a-Al<sub>0.9</sub>Nb<sub>0.1</sub>O<sub>1.6</sub>/1L WSe<sub>2</sub> heterojunction; ML-r²SCAN with hybrid band edges (remark: a learned potential made the glass; this method failed a lab check); conduction band offset (insulator relative to the semiconductor): 1.01 eV